* SrxPb1−xHfO3 (x = 0.5)/YInxLu1−xO3 (x = 0.75) heterostructure on BiYO3(001): an ML model of a dielectric-dependent hybrid + spin-orbit coupling (remark: this method failed a lab check) valence band offset (first layer relative to the second layer) 0.43 eV
* AgGaS2 in I-42d: ML-r2SCANh (remark: without LO-TO splitting) maximum zone-center phonon frequency (no LO-TO splitting) 368 cm^-1
* V3Pt4 in I4/mmm: ML-DFT-r2SCAN bulk elastic modulus 225 GPa
* Ba2Li2Zr2V3F20 in Pmmn: ML-r2SCAN+U hole eff. mass 45 m_0